CaZrGe<sub>2</sub>O<sub>7</sub> in C2, monoclinic / ML-r2SCAN shifted to the HSE06 gap / optical birefringence at 589 nm: 0.041
Lu<sub>2</sub>Tl<sub>2</sub>Ge<sub>2</sub>Se<sub>3</sub>S<sub>3</sub> in P2<sub>1</sub>/m, monoclinic / ML-r2SCAN+rVV10 / E<sub>coh</sub>: 4.45 eV/atom
Sr2Ti3O8 in Immm / ML-r2SCAN + SOC / spin-splitting parameter α of the conduction band: 0.0000 eV Å
Ce<sub>3</sub>(TaO<sub>4</sub>)<sub>4</sub>(O<sub>2</sub>)<sub>2</sub> in P-1, triclinic / ML-r2SCAN shifted to the HSE06 gap / direct absorption coefficient at 589 nm: 0.0 per μm